ML estimates (not calculations)

We ran ML-r²SCAN on the ZrO2–Hf3Sc interface, interfacial oxygen 2 nm⁻² (remark: a learned potential made the glass; this method failed a lab check) and found that its effective metal work function is 3.56 eV. We ran ML-r²SCAN on the HfSiO4–CdNi interface, interfacial oxygen 7 nm⁻² (remark: a learned potential made the glass; this method failed a lab check) and found that its effective metal work function is 5.08 eV. When Tl3Lu on amorphous ZrO2 is calculated with ML-r²SCAN (remark: a learned potential made the glass; this method failed a lab check), the effective metal work function is 3.59 eV. When the Al2O3–crystalline Pb3TaC4 interface, interfacial oxygen 4.5 nm⁻² is calculated with ML-r²SCAN (remark: a learned potential made the glass; this method failed a lab check), the effective metal work function is 4.30 eV. We ran ML-r²SCAN on crystalline AgAl on amorphous ZrO2 (remark: a learned potential made the glass; this method failed a lab check) and found that its effective metal work function is 3.64 eV. We ran ML-r²SCAN on the Al2O3–Fe3Zr interface (remark: a learned potential made the glass; this method failed a lab check) and found that its effective metal work function is 3.86 eV. We ran ML-r²SCAN on the SiO2–Pd3Co interface (remark: a learned potential made the glass; this method failed a lab check) and found that its effective metal work function is 4.70 eV. We ran ML-r²SCAN on the SiO2–Lu3W interface (remark: a learned potential made the glass; this method failed a lab check) and found that its effective metal work function is 3.28 eV. We ran ML-r²SCAN on the HfO2–CoSi interface, interfacial oxygen 4.5 nm⁻² (remark: a learned potential made the glass; this method failed a lab check) and found that its effective metal work function is 4.50 eV. When the HfO2–crystalline MoZn interface, interfacial oxygen 7 nm⁻² is calculated with ML-r²SCAN (remark: a learned potential made the glass; this method failed a lab check), the effective metal work function is 4.87 eV. When the SiO2–CaTi interface is calculated with ML-r²SCAN (remark: a learned potential made the glass; this method failed a lab check), the effective metal work function is 2.99 eV. When crystalline Nb3TiTc4 on amorphous Al2O3 is calculated with ML-r²SCAN (remark: a learned potential made the glass; this method failed a lab check), the effective metal work function is 4.14 eV. When MoTi on amorphous HfSiO4 is calculated with ML-r²SCAN (remark: a learned potential made the glass; this method failed a lab check), the effective metal work function is 4.02 eV. We ran ML-r²SCAN on the ZrO2–TiV interface, interfacial oxygen 2 nm⁻² (remark: a learned potential made the glass; this method failed a lab check) and found that its effective metal work function is 3.68 eV. We ran ML-r²SCAN on the Al2O3–Lu3Al interface (remark: a learned potential made the glass; this method failed a lab check) and found that its effective metal work function is 3.43 eV. When Y3Ga on amorphous Al2O3 is calculated with ML-r²SCAN (remark: a learned potential made the glass; this method failed a lab check), the effective metal work function is 3.38 eV.